LuOsGa (P-62m) | ML-r²SCAN | reflectance R(λ_dip): 45 %
Cu2Te3 (copper telluride) (C2/m) | ML-r²SCAN | reflectance R(λ_dip): 46 %